Surrogate-model predictions

compound; space group; case; theory; result
HfO2; Pca21; interstitial N paired with the La-on-Hf substitution at nearest-neighbour distance; estimated HSE06; binding energy of the complex formed via La_Hf(-1) + N_i(+1) → La_Hf–N_i(0) 0.56 eV
zinc-blende GaAs; -; single Si atom replacing Ga as a nearest neighbour of substitutional F on the As site; ML-predicted HSE06; binding energy (attraction positive) for F_As(0) + Si_Ga(+1) → F_As–Si_Ga(+1) 0.58 eV
alpha-Al2O3; -; S on the O sublattice and Zn on the Al sublattice on neighbouring sites; ML-HSE06; binding energy of the 0 complex 1.06 eV
2H-WSe2; -; first-neighbour pair formed by the C interstitial and the Ge_W substitutional defect; estimated HSE06; charge-neutral pair binding energy 2.76 eV
HfZrO4; Pc; aluminum replacing a zirconium atom paired with an extra, interstitial chromium atom, an ordered alloy; ML-estimated HSE06; charge-conserving binding energy for Al_Zr(-1) + Cr_i(+1) → Al_Zr–Cr_i(0) 0.92 eV
bixbyite Y2O3; -; Sr_Y substitution beside Se in place of one O atom; ML-HSE06; binding energy in the neutral charge state 1.47 eV
zircon-type HfSiO4; -; La_Hf substitution next to a nickel atom at an interstitial site; estimated HSE06; binding energy (positive if they attract) (La_Hf(-1) + Ni_i(+2) → La_Hf–Ni_i(+1)) 1.07 eV
diamond cubic Si; Fd-3m; complex of Ag at a Si site and Zn replacing a Si atom; estimated HSE06; binding energy (positive if they attract) (between neutral defects) 1.8 eV
B1 MgO; -; interstitial Co immediately neighbouring the Na interstitial; estimated HSE06; binding energy of the complex formed via Co_i(0) + Na_i(+1) → Co_i–Na_i(+1) 0.17 eV
orthorhombic Si2N2O; -; I_O-Sn_Si pair; ML-estimated HSE06; binding energy (positive if they attract) (I_O(-1) + Sn_Si(-2) → I_O–Sn_Si(-3)) -0.02 eV
zinc-blende SiGe; -; substitutional N on the Si site and Fe at an interstitial site on neighbouring sites, an ordered alloy; ML-predicted HSE06; defect-pair binding energy for N_Si(-1) + Fe_i(0) → N_Si–Fe_i(-1) 0.76 eV
2H-MoS2; P63/mmc; interstitial Mo atom and substitutional Mo on the S site on neighbouring sites; ML-estimated HSE06; energy lowering upon pairing, Mo_S(0) + Mo_i(+1) → Mo_S–Mo_i(+1) 0.75 eV
wurtzite AlN; P63mc; nearest-neighbor pair of Te at a N site and substitutional Be on the Al sublattice; ML-predicted HSE06; binding energy (positive if they attract) (Be_Al(0) + Te_N(+1) → Be_Al–Te_N(+1)) 2.16 eV
zinc-blende AlAs; F-43m; nearest-neighbor pair of strontium substituting for aluminum and molybdenum at an aluminum site; estimated HSE06; binding energy (positive if they attract) (Mo_Al(+2) + Sr_Al(0) → Mo_Al–Sr_Al(+2)) 0.35 eV
wurtzite BeO; -; 1NN complex of the O vacancy with Cl on the O sublattice; estimated HSE06; binding energy (positive if they attract) (Cl_O(+1) + v_O(0) → Cl_O–v_O(+1)) 0.34 eV
BN; F-43m; Br on N's site next to interstitial F; surrogate HSE06; binding energy (Fermi level at the conduction band's bottom) 1.03 eV
monoclinic ZrO2; -; 1NN complex of C occupying one O site with a single Ba atom replacing Zr; ML-estimated HSE06; binding energy (positive if they attract) (Ba_Zr(-2) + C_O(0) → Ba_Zr–C_O(-2)) 1.13 eV
β-Ga2O3; -; one Cl atom in place of a host O atom as a nearest neighbour of the Sc-on-Ga substitution; ML-predicted HSE06; fixed-charge binding energy (q = +1) -0.13 eV
crystalline InGaZnO4, with Ga and Zn ordered in rows; -; single Be atom replacing Ga and the K-on-Ga substitution on neighbouring sites; ML-HSE06; binding energy of the -2 complex 0.55 eV
fluorite CaF2; -; nearest-neighbor pair of a missing F atom and Y in place of one Ca atom; ML-HSE06; binding energy with pair and constituents neutral 1.71 eV
bixbyite In2O3; -; Ca_In-Si_In pair; ML-HSE06; energy gain upon Ca_In(+1) + Si_In(+1) → Ca_In–Si_In(+2) 0.77 eV
4H-SiC; -; Te atom occupying a C site beside Sn on the Si site; estimated HSE06; binding energy (positive if they attract) (Sn_Si(0) + Te_C(+2) → Sn_Si–Te_C(+2)) -0.3 eV
ZrSiO4; I41/amd; interstitial Li next to interstitial vanadium (V, which isn't a vacancy); ML-estimated HSE06; binding energy E_b for Fermi level in the middle of the gap (energy released on pairing) -0.52 eV
α-quartz SiO2; P3221; P at a site normally held by Si and substitutional Nb on the Si site on neighbouring sites; ML-predicted HSE06; binding energy (Fermi level at mid-gap) -0.18 eV